Machine-learning estimates for possibly hypothetical materials (not simulated directly)

When the (10-10) surface of Ta8Ga3Co18Si6Sn3 (P31m) is calculated with ML-DFT-r2SCAN, the work function φ is 4.56 eV.

We ran an ML model of the study of adsorption in HSE06+D4 (starting from r²SCAN's structures) on rhombohedral Y2Ge2O3(0001) surface (R-3m) and found that its HSE06+D4 adsorption energy of fluorine is -1.50 eV.